compound	symmetry	system	functional	result
Nd7Hf7Zr7N20	P3121	(01-12) surface	an ML model of the study of adsorption in HSE06+D4 (starting from r2SCAN's structures)	oxygen adsorption energy E_ads at the HSE06-D4 level -2.45 eV
LiTb2Ir2(114) surface	Immm, no. 71	-	ML-RPBE	RPBE-calculated oxygen adsorption energy ΔE_O* -1.69 eV
Dy3Mn11B4(10-12) surface	P6/mmm, no. 191	-	ML-RPBE	RPBE-calculated nitrogen adsorption energy ΔE_N* -1.82 eV
Fe(10-11) surface	P6_3/mmc, no. 194	-	ML-RPBE	ΔE_CO* (RPBE) -1.66 eV